README: all listed values are machine-learned estimates of what the stated method would give and should not be cited as calculations or measurements. Some random noise has been added.

Going by surrogate r2SCAN, the segregation energy per dopant atom for substitutional Be at the interface of Si(111) with an overlayer of Mg (remark: an idealized interface) should be -1.2 eV.
For substitutional P adjacent to substitutional Ru in germanium, we find the surrogate HSE06 complex binding energy for neutral pair from neutral constituents (> 0 is attractive) to be about 1.6 eV.
With surrogate HSE06, the complex binding energy (isolated defects minus complex) for neutral pair from neutral constituents for Cd at the Si position next to a vacancy on the Si sublattice in β-Si₃N₄ (P6₃/m) is 4.0 eV.
For a substitutional N impurity at the S site adjacent to a C interstitial defect in zinc-blende ZnS (No. 216), the association energy (> 0 is attractive) for neutral defects expected from surrogate HSE06 is 4.7 eV.
When NiAl(110) deposited over 10.2 S atoms per square nanometre on CoSi2(111) (fluorite type) (remark: not checked against measurements) is treated with surrogate r2SCAN, the relaxed film-substrate work of separation is 0.9 J/m2.
When the Sb-on-Si substitution placed at the Pt2Si-on-SiGe(100) interface (remark: an idealized interface) is treated with surrogate r2SCAN, the bulk-to-interface segregation energy is about -0.33 eV.
The surrogate r2SCAN number for the interface segregation energy (referenced to the dopant inside the semiconductor, negative if the best interface site attracts it) of one Mn atom in an interstitial position placed at the FeB4 (relaxed from COD 1512396)-on-SiGe(100) interface (remark: an idealized interface) is about -3.25 eV.
Surrogate HSE06 predicts the binding energy of the complex (> 0 is attractive) for neutral defects for a Ta–Hf defect pair (Ta_{Ti}–Hf_{i}) in rutile (TiO2) to be -1.1 eV.
For reference, the surrogate r2SCAN dopant segregation energy (best interface site relative to the semiconductor interior, negative if the interface is preferred) for interstitial Cu at the plane of contact between BaGe6 and Si(110) (remark: an idealized interface) is -1.4 eV.
Entry for a Ti-on-Hf substitution paired with Pd in an interstitial position in ferroelectric orthorhombic hafnium(IV) oxide: surrogate HSE06 complex binding energy (neutral pair from neutral constituents, positive = bound) = 1.6 eV.
Property: interfacial work of separation (both surfaces relaxed, impurity retained by the one that binds it more strongly); system: the Pt(111)/IrO2(110) (rutile type) stack with 8.8e14 S atoms per square centimetre between the layers (remark: this method has passed no lab check, and failed one on pairs that react); surrogate r2SCAN+rVV10 value: 1.1 J/m2.
With the surrogate r2SCAN+rVV10 functional, the relaxed work of adhesion for Co(0001) on Al-terminated V2AlC(0001) (211 MAX type) with Mn impurities at 9.9e14 cm⁻² between them (remark: this method has passed no lab check, and failed one on pairs that react) works out to 3.47 J/m2.
With exchange and correlation described by surrogate HSE06, the pair binding energy (neutral defects, positive means attraction) for Cu on Si's site next to In on Si's site in diamond cubic Si (Fd-3m) is about 0.8 eV.
